A fitted model's guesses for known or invented materials (not calculations):

Calculations on Hf6Be5GeB12 (Pmma) with ML-r²SCAN yield a bare plasma frequency ωpl of 3.43 eV.

Calculations on In3Bi (Immm, No. 71) with ML-r2SCAN+rVV10 yield a bare plasma frequency ωpl of 7.83 eV.

With ML-r²SCAN, we obtain for Hf5Ir2Ag2 (Cmce, No. 64) a bare plasma frequency ωpl of 2.40 eV.

With ML-r²SCAN, we obtain for Ag2Au6Ge (Cmmm, No. 65) a bare plasma frequency ωpl of 6.32 eV.

With ML-r²SCAN, we obtain for Ni4Rh3 (Fmmm, No. 69) a bare plasma frequency ωpl of 5.72 eV.

With ML-r2SCAN, from the Fermi surface, we obtain for ordered Ba0.75Sr0.25Pd2 (R3m, No. 160) a mean plasma frequency of 2.19 eV.

Calculations on Sc2Cu (Cmmm) with ML-r²SCAN yield a bare plasma frequency ωpl of 3.00 eV.

With ML-r²SCAN, we obtain for Sc3Pd2Al3 (P-62m, No. 189) a bare plasma frequency ωpl of 4.14 eV.

Calculations on LaCo3Pt2 (I4/mmm, No. 139) with ML-r²SCAN yield a bare plasma frequency ωpl of 3.53 eV.

With ML-r²SCAN, we obtain for Sr3Zn9Al2 (Immm) a bare plasma frequency ωpl of 4.28 eV.

With ML-r2SCAN+rVV10, we obtain for Cu3AlP2 (Pna21, No. 33) a bare plasma frequency ωpl of 1.41 eV.

Calculations on Ca6Ag2P (P21/c, No. 14) with ML-r²SCAN yield a bare plasma frequency ωpl of 2.14 eV.

Calculations on YPt6Tl12 (R-3m, No. 166) with ML-r²SCAN yield a bare plasma frequency ωpl of 3.03 eV.

Calculations on CoCuGe (P4/nmm, No. 129) with ML-r²SCAN yield a bare plasma frequency ωpl of 3.54 eV.

With ML-r²SCAN, we obtain for Ir5Ga6 (Immm) a bare plasma frequency ωpl of 4.46 eV.

With ML-r²SCAN, we obtain for MgIn6Ga2 (Immm, No. 71) a bare plasma frequency ωpl of 6.55 eV.